Source of all values: a machine-learned model estimating the named method's output, not calculations or measurements. Some random noise has been added.

For a single sodium interstitial at the interface between Lu3Si5 (AlB2 type with ordered vacancies) and Ge(001) (remark: an idealized interface), the dopant segregation energy at the surrogate r2SCAN level of theory is -1.69 eV.
Entry for the iron–gold complex (Fe_{i}–Au_{Ge}) in diamond-cubic Ge: surrogate HSE06 binding energy (positive if they attract) (between neutral defects) = 1.3 eV.
The entry for the Ag(111)/MoB(110) junction incorporating boron at an areal density of 4.5 nm^-2 (remark: not checked against measurements) records the surrogate r2SCAN separation energy per unit area (after relaxation, impurity kept on the side that minimizes the energy) as about 1.7 J/m².
Question: For the complex formed by a Hf vacancy defect and Au at an interstitial site in monoclinic HfO2, what is the pairing energy (neutral defects, positive means attraction) in surrogate HSE06? Answer: 7.4 eV.
For the dopant segregation energy (best interface site relative to the semiconductor interior, negative if the interface is preferred) of the Ni_i defect at the interface between Sc5Si3 (Mn5Si3 type) and SiGe(001) (remark: an idealized interface), surrogate r2SCAN yields -2.0 eV.
We report the surrogate r2SCAN interface segregation energy for the Gd3Si5/Si(110) heterointerface hosting one oxygen atom in an interstitial position (remark: an idealized interface) as -1.5 eV.
We consider MgO(001) coated with Mg(0001), with 8.3 atoms/nm² of zirconium at the boundary (remark: not checked against measurements), for which the surrogate r2SCAN impurity-modified work of separation is 1.1 J/m².
For the pairing energy (neutral defects, isolated defects minus complex) for a S–Ni defect pair (S_C–Ni_i) in diamond (carbon), the surrogate HSE06 value is about 2.1 eV.
[surrogate HSE06] The pair binding energy for neutral defects (positive = bound) for a Mn interstitial neighboring a Br dopant on a S site in 2H-MoS2 (P6_3/mmc, No. 194) is 0.5 eV.
In the surrogate HSE06 description of a vacancy of O next to Cd on Hf's site in HfZrO4 (Pc, an ordered alloy), the binding energy (positive if they attract) (between neutral defects) is about 5.87 eV.
For the vacancy-dopant cluster C3V in Si-I with the molybdenum interstitial attached, the interstitial binding energy (relative to the existing neutral cluster and a distant neutral interstitial, positive if bound) at the surrogate HSE06 level of theory is about 3.41 eV.
